orthorhombic RbAlCl4 (Pnma), (010) facet, from the bulk band edges
functional: ML-r2SCAN+rVV10
ionization energy: 8.10 eV

triclinic RaSn6O13 (P-1)
functional: ML-r2SCAN
clamped-ion permittivity ε∞ computed with the r2SCAN functional: 3.78

orthorhombic Li2PtP2O7 (Imma)
functional: ML-r2SCAN
static k value: 5.41

junction between SrTiO3 and AgNbO3 on a (001) BaTiO3 substrate
functional: an ML model of a dielectric-dependent hybrid with spin–orbit coupling
remark: this method failed a lab check
valence band offset (SrTiO3 relative to AgNbO3): -0.50 eV

triclinic Ba2Nb2O7 (P-1)
functional: ML-r2SCAN
conduction-band effective mass: 4.6 m_e

triclinic Li3Bi6As2P15 (P1)
functional: ML-r2SCAN
predicted energy gap: 0.67 eV

a-Ta0.66Zr0.34Ox
functional: ML-r2SCAN+rVV10
remark: a learned potential made the glass
dens.: 7.04 g/cm^3

Ag3SnP7 (P21/m), neutral Ag vacancy, Ag-rich
functional: ML-r2SCAN
E_form: 0.99 eV